# Machine-learning estimates for real and hypothetical materials (not simulated directly)

Calculations on the interface of In₀.₅₆₂₅Al₀.₁₈₇₅Ga₀.₂₅As with AlSb₀.₄₃₇₅As₀.₅₆₂₅, pseudomorphic on InP(001) with ML-HSE06 with spin–orbit coupling (remark: this method failed a lab check) yield a conduction band lineup (AlAs₀.₅₆₂₅Sb₀.₄₃₇₅ measured from In₀.₅₆₂₅Al₀.₁₈₇₅Ga₀.₂₅As) of 0.7 eV.
Calculations on B on Ge's site in CaCu2GeS4 in I-42m with ML-r2SCAN with HSE06 band edges (remark: further charges may be stable) yield a (0/-) thermodynamic transition level above the valence band edge of 0.3 eV.
Calculations on the (100) Sc₃Rh₅B₂ surface in P4/mbm, tetragonal with ML-r2SCAN yield a specific surface energy of 2.3 J m-2.
With ML-HSE06 with spin–orbit coupling, we obtain for the interface of In₀.₃₁₂₅Al₀.₀₆₂₅Ga₀.₆₂₅P with In₀.₁₂₅Ga₀.₈₇₅As₀.₇₅Sb₀.₂₅, pseudomorphic on AlP(001) (remark: this method failed a lab check) a conduction band lineup (In₀.₁₂₅Ga₀.₈₇₅As₀.₇₅Sb₀.₂₅ measured from In₀.₃₁₂₅Al₀.₀₆₂₅Ga₀.₆₂₅P) of -0.3 eV.
With ML-r2SCAN+rVV10, we obtain for Ccce AuSn4(001) on Fd-3m Ge(111) (remark: this method failed a lab check) a work of separation W_sep of 1.5 J m-2.
Calculations on the (111) KCuTe₂ surface in P4/nmm, tetragonal with ML-r2SCAN+rVV10 yield a specific surface energy of 0.4 J m-2.
With ML-r2SCAN, we obtain for Hf₂RhIn in P4/mmm, tetragonal a shear modulus of 47 GPa.
With ML-r2SCAN+rVV10 with HSE06 band edges, we obtain for P-3m1 Sb2Te(0001) on Pmc21 AlGaN2(010) [wurtzite (10-10)] (remark: this method failed a lab check) an n-SBH of 2.1 eV.
Calculations on a Mg₂Er/β-Ga₂O₃ (100) stack with ML-r2SCAN yield a γ_int of -5.8 J m-2.
Calculations on LiHf₄O₄N₂ in Cmm2, orthorhombic with ML-r2SCAN yield a predicted energy band gap of 0.0 eV.
With ML-r2SCAN, we obtain for CoNi₈Cu₂ in C2/m, monoclinic a shear modulus of 92 GPa.
Calculations on CsFeF₄ in Cmcm, orthorhombic with ML-r2SCAN+U (remark: without LO-TO splitting) yield a highest Γ-point phonon frequency of 578 cm-1.
Calculations on C10H8N14O10 in P-1 with ML-HSE06 yield a high-frequency dielectric constant of 3.0.
With ML-r2SCAN, we obtain for a-(Hf₀.₈₁Ti₀.₁₉)O₂ (remark: a learned potential made the glass) a static relative permittivity εr of 21.
With ML-r2SCAN+rVV10, we obtain for Rb₄HI₂F in P2/m, monoclinic a hole eff. mass of 8 m0.
With ML-r2SCAN, we obtain for the (0001) Mg₂ReNi₆H₉ surface in P-31m, trigonal a specific surface energy of 0.7 J m-2.
With ML-r2SCAN, we obtain for the (001) AuSn₅Ge surface in Pmmn, orthorhombic a vacuum work function of 4.3 eV.
With ML-r2SCAN, we obtain for LiMg(NH₃)₂(BH₄)₃ in P6₃/m, hexagonal an electron effective mass of 0.9 m0.
With ML-r2SCAN, we obtain for TiCoIr₆ in Pmn2₁, orthorhombic a resistivity ρ at 300 K of 40 μΩ cm.
Calculations on MnW2Ti in Fm-3m with ML-r2SCAN yield a predicted energy band gap of 0.0 eV.
Calculations on MoP₂ (010)/Ca₃SiO (110) with ML-r2SCAN+rVV10 with HSE06 band edges (remark: this method failed a lab check) yield an n-SBH of 0.7 eV.
Calculations on CuCa₁₄NiO₁₆ in P4/mmm, tetragonal with ML-r2SCAN+U (remark: without LO-TO splitting) yield a highest Γ-point phonon frequency of 524 cm-1.
With ML-r2SCAN+rVV10, we obtain for amorphous Si92Zr8 oxynitride with 21% N (remark: a learned potential made the glass) an E-modulus of 98 GPa.
Calculations on Zn2FeHgS4 in Pc with ML-r2SCAN yield an electron effective mass of 1.9 m0.